Estimated by a model fitted to DFT

c-Si, Ni_Si-Li_i pair; ML-HSE06 (remark: shallow levels aren't counted); position of the +1/0 level above the VBM 0.43 eV
SiGe, ordered as zinc blende (the real alloy is random), Mg atom occupying a Ge site beside Ga replacing a Si atom; estimated HSE06; charge-conserving binding energy for Ga_Si(-1) + Mg_Ge(-2) → Ga_Si–Mg_Ge(-3) -0.98 eV
fluorite CaF2, 1NN complex of P on the F sublattice with the V_F defect; surrogate HSE06 (remark: shallow levels aren't counted); -1/-2 charge-state transition energy above the VBM 9.21 eV
wurtzite AlN, Na on Al's site next to a vacancy of N; ML-estimated HSE06; binding energy (positive if they attract) (between neutral defects) 6.09 eV
alpha-Al2O3 in R-3c, one Ge atom in place of a host Al atom with one N atom in an interstitial position as its nearest neighbour; ML-predicted HSE06 (remark: shallow levels aren't counted); energy of the 0/-2 transition above the valence band top 5.92 eV
bulk hexagonal BN, B_N-Sb_B pair; estimated HSE06 (remark: shallow levels aren't counted); +1/0 charge-state transition energy above the VBM 2.38 eV
wurtzite ZnO in P63mc, La_Zn-Ti_Zn complex; ML-predicted HSE06 (remark: shallow levels aren't counted); ε(+3/+2) above the valence band maximum 1.9 eV
polar orthorhombic HfO2, interstitial Li atom directly beside substitutional Be on the Hf site; surrogate HSE06 (remark: shallow levels aren't counted); E(-1/-3) − E_VBM 5.99 eV
hafnon, HfSiO4, single Mg atom replacing Si next to the Y-on-Hf substitution; ML-estimated HSE06; binding energy (positive if they attract) (Mg_Si(-2) + Y_Hf(-1) → Mg_Si–Y_Hf(-3)) -0.79 eV
alpha-GaN, nearest-neighbour pair of N at an interstitial site and C on the N sublattice; ML-HSE06; complex binding energy for total charge +2 3.02 eV
GaP in F-43m, interstitial S diffusion, zinc-blende, charge +1; ML-r2SCAN; kinetic barrier to long-range diffusion 1.2 eV
β-Ga2O3 in C2/m, B_Ga substitution paired with an extra, interstitial oxygen atom; ML-HSE06 (remark: shallow levels aren't counted); transition level for +1/0 relative to the VBM 1.6 eV
zinc-blende InP in F-43m, substitutional As on the In site in the first coordination shell of Ga on the P sublattice; ML-HSE06; neutral-state association energy 1.93 eV
HfZrO4 in Pc, K on Zr's site next to Ti on Zr's site, an ordered alloy; estimated HSE06 (remark: shallow levels aren't counted); transition level below conduction band (0/-1) 4.51 eV
2H-MoS2, Y occupying one Mo site in the first coordination shell of K substituting for Mo; ML-estimated HSE06 (remark: shallow levels aren't counted); transition level for -1/-2 relative to the VBM 0.67 eV
InGaZnO4 in P2/m, As_O-W_Zn complex, an ordered alloy; surrogate HSE06; binding energy for As_O(0) + W_Zn(+3) → As_O–W_Zn(+3) 1.52 eV